| compound | symmetry | system | theory | frequency below which heat is carried (50%) [cm-1] |
|---|---|---|---|---|
| CdAlTlTe | R3m | for T = 300 K | ML-r2SCAN+rVV10 | 29.6 |
| CdNi4O5 | C2/m | for T = 300 K | ML-r2SCAN+U | 67.0 |
| KBa3Sn2TaO10 | P4/mmm | for T = 300 K | ML-r2SCAN meta-GGA | 68.9 |
| BaLa2ZrP2O11 | P-1 | for T = 300 K | ML-r2SCAN meta-GGA | 48.7 |